Machine-learning estimates for real and hypothetical materials (not first-principles results):

Formula, Space group, Theory, Remark, Result
KRaP, Pnma, ML-r2SCAN+rVV10, -, estimated bandgap energy 1.17 eV
"AlAs0.3125Sb0.6875/In0.1875Al0.8125Sb, pseudomorphic on Hg0.6875Cd0.3125Se(001)", -, ML-HSE06 + spin-orbit coupling, this method failed a lab check, conduction band offset Ec(In0.1875Al0.8125Sb) − Ec(AlAs0.3125Sb0.6875) 0.25 eV
CuNiC6O6, P-1, ML-HSE06, -, estimated bandgap energy 3.18 eV
La0.5Bi0.5Al0.75Sc0.25O3/KTa0.75Sb0.25O3 on SrZrO3(001), -, an ML model of a dielectric-dependent hybrid + spin-orbit coupling, this method failed a lab check, valence band offset Ev(La0.5Bi0.5Al0.75Sc0.25O3) − Ev(KTa0.75Sb0.25O3) 0.38 eV